Properties predicted by machine learning for possibly hypothetical materials:

Within ML-r2SCAN+rVV10, Tl (0001)/rock salt-type ZrN (110) (remark: this method failed a lab check) is found to have a reversible work per unit area to separate the interface into two free surfaces of 1.67 J/m^2.

CsKO$_{3}$Te (P$\bar{3}$m1, #164) was studied in ML-r²SCAN, where its mean κ$_{lat}$ at 300 K with no phonon–isotope scattering (r2SCAN phonon BTE) equals 0.92 W m-1 K-1.

Within ML-r2SCAN+rVV10, CuF$_{12}$V$_{2}$ (P$\bar{1}$, #2) is found to have a shear modulus of elasticity of 15.4 GPa.

Within ML-r²SCAN, Ba$_{7}$FIO$_{5}$Se (Pmm2, #25) (remark: without LO-TO splitting) is found to have a top zone-centre optical mode of 395 cm⁻¹.

Ba$_{5}$In$_{2}$P$_{6}$ (Pbam, #55) was studied in ML-r²SCAN, where its average electron effective mass equals 0.43 mₑ.

Within ML-HSE06, CNi$_{12}$O$_{36}$Si$_{11}$ (P1, #1) is found to have an E$_{f}$ of -2.20 eV per atom.

Within ML-r2SCAN+rVV10, Pm-3m BaZrO3(110) on Pmmn Ag3Sn(001) (remark: this method failed a lab check) is found to have a work per unit area to separate the interface into two free surfaces of 0.89 J/m^2.

Within ML-r2SCAN with HSE06 band edges, Er on Ag's site in AgZn3InS5 (P1) (in the growth that favours it most) (remark: further charges may be stable) is found to have a defect formation energy at mid-gap of 1.64 eV.

Within ML-r²SCAN, amorphous Te64Ti36 oxide (remark: a learned potential made the glass) is found to have an energy of formation per atom of -1.88 eV per atom.

amorphous Al47In22Te31 was studied in ML-r2SCAN+rVV10 (remark: a learned potential made the glass), where its modulus of elasticity equals 46.4 GPa.

Interstitial Sn (Sn$_{i}$) in LiPSn (R3m, #160) (in the growth limit that most favours this defect) was studied in ML-r2SCAN+rVV10 with HSE06 band edges (remark: further charges may be stable), where its defect formation energy at mid-gap equals 2.59 eV.

Ba$_{2}$LaSn$_{3}$Sr$_{4}$Y$_{2}$ (Pm, #6) was studied in ML-r²SCAN, where its incompressibility equals 26.8 GPa.

Within ML-r²SCAN, a dilute Mn dopant in W (Pm$\bar{3}$n, #223) is found to have a heat of solution ΔH$_{sol}$ from the pure element of 0.48 eV.

The (111) surface plane of AlF$_{18}$Fe$_{6}$I$_{9}$Sc$_{2}$ (P2, #3) (from the bulk band edges) was studied in ML-HSE06, where its VBM depth below vacuum equals 6.86 eV.

Within ML-r2SCAN+rVV10 with HSE06 band edges, V (110)/orthorhombic perovskite-type YAlO$_{3}$ (100) is found to have an E$_{c}$ − E$_{F}$ at the interface of 2.53 eV.

The (100) surface plane of C$_{2}$Mn$_{2}$Pb (C2/c, #15) was studied in an ML model of the study of adsorption in HSE06 (starting from r2SCAN's structures), where its ΔE_H* (HSE06) equals -0.13 eV.